# A fitted model's guesses for materials that may not exist (not calculations)

Crystal & Space group & Case & Functional & Remark & Result \\
\hline
trigonal Ti$_6$O (0001)/cubic SrS (100) stack & - & - & ML-r2SCAN+rVV10 with HSE06 band edges & this method failed a lab check & electron barrier 0.08 eV \\
La2Ni2Si & P4/mbm & - & ML-DFT-r2SCAN & - & predicted band gap 0.00 eV \\
fcc Th (111)/cubic ZnAl$_2$O$_4$ (110) stack & - & - & ML-r2SCAN+rVV10 with HSE06 band edges & this method failed a lab check & electron barrier 1.90 eV \\
NaAs$_3$ & C222$_1$, #20 & - & ML-DFT-r2SCAN & - & energy of formation -0.26 eV per atom \\
silicon-antimony-sulfur glass (24 at.% Si, 35 at.% Sb and 41 at.% S) & - & - & an ML model of a learned potential & - & density 3.35 g/cm³ \\
Zr$_9$Sc$_2$Al$_3$Cu$_2$Ru$_7$ & R3m, #160 & - & ML-DFT-r2SCAN & - & resistivity at 300 K 71 μΩ cm \\
Ac$_2$Tm$_2$NbCu$_5$Se$_{10}$ & Cmcm, #63 & - & ML-DFT-r2SCAN & 4f levels left out & predicted band gap 0.52 eV \\
Ca8ZnCd3As4Te6 & Pm & neutral Te vacancy, Te-rich & ML-r2SCAN+rVV10 & - & defect formation energy 4.23 eV \\
Mn2FeAsO6 & P21/m & (11-2) surface, from the bulk band edges & ML-r2SCAN+U & - & ionization potential 5.89 eV \\
Sr$_7$B$_4$C$_{15}$ & I-43m, #217 & N-for-C substitution & ML-r2SCAN with HSE06 band edges & further charges may be stable & transition level above valence band (+1/0) 1.18 eV \\
tungsten-tellurium-selenium glass (41 at.% W, 38 at.% Te and 21 at.% Se) & - & - & ML-r2SCAN+rVV10 & a learned potential made the glass & Young's modulus 45.0 GPa \\
trigonal Ti$_3$O (0001)/cubic BaZrO$_3$ (100) stack & - & - & ML-r2SCAN+rVV10 with HSE06 band edges & this method failed a lab check & electron barrier 0.60 eV \\
Rb$_2$KHoF$_6$ & P2$_1$/c, #14 & neutral vacancy on the K sublattice, K-rich growth conditions & ML-DFT-r2SCAN & - & defect formation energy 7.66 eV \\
Ni(001) on Li2O(111) (antifluorite structure) & - & - & ML-r2SCAN+rVV10 with HSE06 band edges & - & electron barrier 4.33 eV \\
Te solute in Al at 550 K & - & - & ML-DFT-r2SCAN & - & free energy of segregation to grain boundaries -1.09 eV \\
Zr$_3$Mg$_4$Si$_4$ & Immm, #71 & Mg–Si antisite pair, charge: 0 & ML-DFT-r2SCAN & - & energy to exchange two nearby atoms 1.67 eV \\